| Formula | Symmetry | Theory | Polaron binding energy for holes [meV] |
|---|---|---|---|
| RbKS | No. 129 | ML-r²SCAN+rVV10 and r²SCAN | 166 |
| Ni3Mo2O9 | No. 11 | ML-r²SCAN | 174 |
| RaZn5Te6 | No. 12 | ML-r²SCAN+rVV10 and r²SCAN | 20.9 |
| BaMo4O8(PO4)2 | No. 121 | ML-r²SCAN+U | 234 |
| Ba2PbTe3 | No. 71 | ML-r²SCAN+rVV10 and r²SCAN | 38 |
| Sr3Ca9Ga8As16 | No. 58 | ML-r²SCAN+rVV10 and r²SCAN | 16.6 |
| Sr2NbN3 | No. 15 | ML-r²SCAN | 151 |
| Zr3GeO8 | No. 121 | ML-r²SCAN | 278 |